{"formula": "tetragonal Sr5Ca4CeVN9", "sg": "I-4m2", "xc": "ML-r2SCAN meta-GGA", "κL (avg., isotopically pure, 300 K, r2SCAN-BTE) [W/(m K)]": 2.54}
{"formula": "LaCa6Mg6", "sg": "Immm", "xc": "ML-r2SCAN meta-GGA", "ΔEf [eV atom⁻¹]": -0.04}
{"formula": "rhombohedral YHfMnZn34Cr", "sg": "R3m", "case": "(0001) surface", "xc": "ML-RPBE", "RPBE adsorption energy of H [eV]": -0.14}
{"formula": "Mn10Al10Ir10Pd3Au2", "sg": "Cmmm", "xc": "ML-r2SCAN meta-GGA", "ΔEf [eV atom⁻¹]": -0.73}